Surrogate-model predictions

| Compound | Method | Work of separation [J/m²] |
|---|---|---|
| Ta$_{2}$N(11$\bar{2}$$\bar{1}$) with a Tm(0001) overlayer | estimated r2SCAN+rVV10 | 3.52 |
| BeSe(110) with a MgTe(11$\bar{2}$0) overlayer | estimated r2SCAN+rVV10 | 0.21 |